Compound  Symmetry  Case  Functional  Remark  Result
SrHfZr2N4  R-3m, no. 166  -  ML-r²SCAN  -  V/N 13.1 Å³/atom
La4Ge3  I-43d, no. 220  -  ML-r²SCAN  -  longitudinal sound velocity 3.90 km s⁻¹
MgZn15Be16Te32  I-4, no. 82  -  ML-HSEsol  -  magnetization M 0.000 μB/atom
Sr2MnTe2F2  P-4m2, no. 115  -  ML-r2SCAN shifted to the HSE06 gap  -  index of refraction at 589 nm for light polarized perpendicular to the c-axis 2.48
Ca2AuSb  Fm-3m  Te on Sb's site, in the growth that favours it most  ML-r2SCAN+rVV10 with HSE06 band edges  further charges may be stable  defect formation energy at the valence band maximum (q = +1) 0.94 eV
Zr5V5Si6H2  C2/m  -  ML-r²SCAN  -  volume scaling exponent of the magnetic moment 7.89
AgIn5Po4S4  P-42m, no. 111  -  ML-r2SCAN+rVV10 and r2SCAN  -  polaronic hole mass 0.86 m0
Ca2UAl3Ga4Au5  R3, no. 146  -  ML-r²SCAN  -  optical reflectivity R at 550 nm 54.6 %
Ba8Rh3Se  R-3m, no. 166  -  ML-r2SCAN+rVV10  -  real part of the relative permittivity at 633 nm 4.2
Ca2LaSbRh2  C2/m  -  ML-r²SCAN  probably metallic, and in good metals electrons carry most of the heat  minimum lattice thermal conductivity 0.513 W m⁻¹ K⁻¹
In8Ga4Fe3Ni3Ru12  I4/mmm, no. 139  -  ML-r²SCAN  -  electronic DOS at the Fermi energy 0.398 per eV per atom
EuPd4Bi4  I4/m, no. 87  -  ML-r2SCAN+rVV10  -  mean sound velocity v_m 1.37 km s⁻¹
Ba3BiAs  Pmmn, no. 59  T/K = 300  ML-r2SCAN+rVV10  -  Wigner coherence term as a percentage of total κ_L 21.4
NaLiTi6S13  C2/m, no. 12  -  ML-r²SCAN  -  single-crystal elastic constant C11 89 GPa
NaInPoSe  I2_12_12_1, no. 24  -  ML-r2SCAN+rVV10  -  predicted band gap in the presence of spin-orbit coupling 0.74 eV
LaPtAsO6  P312, no. 149  T/K = 300  ML-r²SCAN  -  heat-capacity-weighted mean anharmonic linewidth relative to frequency (%) 0.95
Ta4Mn2NbCr  P4/nmm, no. 129  -  ML-r²SCAN  -  figure of merit ρλ along the optimal transport axis 8.7 ×10⁻¹⁶ Ω m²
Sc10Os6Ru9Pt5  P6_3/mmc, no. 194  -  ML-r²SCAN  -  bare conduction-electron plasma energy E_p 2.35 eV
TiV3GaBiC2  P3m1, no. 156  -  ML-r²SCAN  -  reflectance at the local minimum of the reflection spectrum 46.7 %
BaBLaS4  Pnma, no. 62  -  ML-r2SCAN with spin–orbit coupling  -  r2SCAN E_g w/ SOC 2.60 eV
FeIn3B2  Pbcn  neutral In vacancy, In-rich  ML-r²SCAN  -  formation energy before relaxation 1.18 eV
SrBGa3O7  C2/m, no. 12  -  ML-r²SCAN  -  spacing of the two lowest CBs 2.05 eV
Sr2AlTiS5 (001) surface  Cmc2_1, no. 36  from the bulk band edges  ML-HSE06  -  EA 3.47 eV
Fe3S2  R-3m, no. 166  -  ML-r2SCAN+rVV10  -  magnetization M 0.001 μB/atom
Rb4Al2S5  Pna21  -  ML-r2SCAN+rVV10 and r2SCAN  -  frequency of the most intense IR-active phonon 463 cm^-1
Ba2SmReO6  Fm-3m, no. 225  -  ML-r²SCAN  -  700–1350 nm absorption cross section per volume of a sphere in water in the small-particle limit 2.90 μm²/μm³
B6Ir3RhW2  Cm  -  ML-r²SCAN  -  cohesive energy 7.00 eV/atom
ZrY7Sc2  Immm, no. 71  -  ML-r²SCAN  -  bulk modulus B 45 GPa
manganese diphosphide  P6_3/mmc, no. 194  -  ML-r2SCAN+rVV10  -  zero-point energy 57.0 meV per atom
BaSO3  Pnma  -  ML-HSE06  -  predicted band gap in the presence of spin-orbit coupling 6.03 eV
Fe4B6Te2PbO18  Cmc21  -  ML-r2SCAN+U  -  single-crystal elastic constant C66 54.6 GPa
ScRuMo4  F-43m  -  ML-r²SCAN  -  Debye temperature (Θ_D) 374 K